Estimates for ideal, clean interfaces

[ML-estimated r2SCAN+rVV10] Sr-terminated SrVO3(001) covered by Pd(001) (remark: this method has passed no lab check, and failed one on pairs that react): work of separation (WoS) = 1.5 J m-2
[ML-estimated r2SCAN+rVV10] Ti2InN(10-10) (P63/mmc)/ZrSi2(001) (Cmcm): work of interfacial separation = 1.7 J m-2
[ML-estimated r2SCAN+rVV10] LaZn(100) (Pm-3m)/ZnAl2Se4(100) (I-4) (remark: this method failed a lab check: work of separation): work of interfacial separation = 1.9 J m-2
[ML-estimated r2SCAN+rVV10] RuAl(110) (Pm-3m)/TmIn3(110) (Pm-3m): work of interfacial separation = 2.8 J m-2
[ML-estimated r2SCAN+rVV10] Sr4As2O(001) (I4/mmm)/BeSiN2(010) (Pna21): work of interfacial separation = 1.7 J m-2
[ML-estimated r2SCAN+rVV10] Cmcm FeAl6(100) on Cmcm NaAlF4(010) (remark: this method failed a lab check: work of separation): work of interfacial separation = 0.4 J m-2
[ML-estimated r2SCAN+rVV10] Fm-3m Co2MnSn(111) on P213 CoSi(111): work of interfacial separation = 4.5 J m-2
[ML-estimated r2SCAN+rVV10] CoSi(100) (P213)/SrHg(110) (Pm-3m): work of interfacial separation = 2 J m-2
[ML-estimated r2SCAN+rVV10] Mo(100) (Im-3m)/NiSb(10-10) (P63/mmc): work of interfacial separation = 3.1 J m-2
[ML-estimated r2SCAN+rVV10] Ti3AlC(100) (Pm-3m)/Pt2Si3(10-10) (P63/mmc): work of interfacial separation = 2.9 J m-2
[ML-estimated r2SCAN+rVV10] P42/mnm CoGa3(111) on P63/mmc Ti2GaN(0001): work of interfacial separation = 4 J m-2
[ML-estimated r2SCAN+rVV10] NbSe3(001) (P21/m)/HfB2(10-11) (P6/mmm): work of interfacial separation = 1.7 J m-2